Approximate values from a learned model for known or invented materials:

When the (130) surface of BaScNaTe3 (Cmcm) is calculated with ML-r²SCAN, the ionization potential is 4.47 eV. When the (001) surface plane of MgGa2SiO6 (P2_1/c) is calculated with ML-r²SCAN, the ionization potential is 7.07 eV. We ran ML-r²SCAN on the (0001) surface plane of Ba2O(OH)2 (R-3m) and found that its ionization potential is 4.02 eV. When the (10-1) surface plane of BiScSe3 (P2_1/m) is calculated with ML-r²SCAN, the ionization potential is 5.67 eV.